Estimates for ideal, clean interfaces

ML-predicted r2SCAN+rVV10 gives rhombohedral PtCoO<sub>2</sub>(0001) covered by orthorhombic TaNi<sub>3</sub>(001) a work of separation of 5.8 J/m².
ML-predicted r2SCAN+rVV10 predicts that CuAu(101) on Si-ended Ti3SiC2(0001) (312 MAX structure) (remark: this method has passed no lab check, and failed one on pairs that react) has a work of separation of 2.5 J/m².
ML-predicted r2SCAN+rVV10 gives rhombohedral BiAlO<sub>3</sub>(11-20) covered by cubic YNiSb(110) a work of separation of 2 J/m².
ML-predicted r2SCAN+rVV10 gives P-6m2 WC(10-10) on I41/amd Mg2NF(001) (remark: this method failed a lab check: work of separation) a work of separation of 1.4 J/m².
ML-predicted r2SCAN+rVV10 gives cubic CoGa(110) covered by orthorhombic WTe<sub>2</sub>(001) a work of separation of 0.7 J/m².
ML-predicted r2SCAN+rVV10 predicts that cubic Rb<sub>2</sub>O(111) covered by orthorhombic TlF(001) has a work of separation of 0.5 J/m².
ML-predicted r2SCAN+rVV10 gives orthorhombic OsP<sub>2</sub>(101) covered by cubic Ti<sub>2</sub>C(100) (remark: this method failed a lab check: work of separation) a work of separation of 4.1 J/m².
ML-predicted r2SCAN+rVV10 predicts that Pt3Sn(111) on V-ended V2AlC(0001) (211 MAX structure) (remark: this method has passed no lab check, and failed one on pairs that react) has a work of separation of 4.9 J/m².
ML-predicted r2SCAN+rVV10 gives cubic Mg<sub>2</sub>Si(111) covered by trigonal NiTe<sub>2</sub>(0001) (remark: this method failed a lab check: work of separation) a work of separation of 0.7 J/m².
ML-predicted r2SCAN+rVV10 predicts that trigonal TiSe<sub>2</sub>(0001) covered by cubic Al(111) has a work of separation of 0.8 J/m².
ML-predicted r2SCAN+rVV10 predicts that rhombohedral ScCl<sub>3</sub>(0001) covered by cubic ScNi<sub>2</sub>(111) (remark: this method failed a lab check: work of separation) has a work of separation of 0.7 J/m².
ML-predicted r2SCAN+rVV10 predicts that P-3m1 Ti2O(10-10) on R-3m CuInO2(01-12) (remark: this method failed a lab check: work of separation) has a work of separation of 4.2 J/m².
ML-predicted r2SCAN+rVV10 gives P63/mmc Ti(10-10) on Fm-3m NbN(100) a work of separation of 3.8 J/m².
ML-predicted r2SCAN+rVV10 predicts that cubic LaRh<sub>2</sub>(110) covered by cubic Pt(100) has a work of separation of 4 J/m².
ML-predicted r2SCAN+rVV10 predicts that tetragonal Ga<sub>2</sub>AsP(112) [zincblende (110)] covered by tetragonal IrO<sub>2</sub>(100) (remark: this method failed a lab check: work of separation) has a work of separation of 2 J/m².
ML-predicted r2SCAN+rVV10 gives tetragonal In(110) covered by hexagonal Co(0001) a work of separation of 2.2 J/m².